Estimates, from a fitted model

Table. ML-estimated polycrystalline bulk modulus [GPa].
Mg6Se5S: 65
SnCeTa2: 100
MnBClO2: 58
Ta0.8W0.2: 220
Pt2Mo6CuTb: 220
ScSbSe4: 36
Fe3As0.94S0.06: 120
HSeBr5: 9
PtHfO3: 230
SrNaF3: 55
GeBrO: 17
HoP12Zr4: 120
PAu4: 110
Hf2Co12Si7: 200
KErSi2O6: 74
Co3Al8: 130
EuCsH3: 16
Ru0.94Rh0.06 (P6_3/mmc): 320
MgGeRu: 120
LaPt0.4Ni0.6Sn (Pnma): 90
Mn3.01Sn0.99: 64
Ni4Sb8.63Sn3.37: 77
RhK2Bi2: 22
Na3CrSi2SnO9: 90
AsO: 16
Ge2TeO: 29
Be2CsB4H17: 13
GaNi2N: 180
Pr3Si: 45
Al1.07Pt2.93: 250
Al0.8455Ni0.0445B2: 170
V1.98Be0.02H0.94: 180